* NiVAsO6 (P-31c): ML-r2SCAN+U logarithmic volume derivative of the magnetic moment 0.03
* LaBTe3 (P21/c): ML-r2SCAN + SOC linear-in-k valence-band spin-splitting parameter 0.0000 eV Å